formula; symmetry; functional; separation of the two highest valence bands in the VBM spin channel [eV]
Na3Sr2NpS6; C2/m, #12; ML-r²SCAN+rVV10; 0.205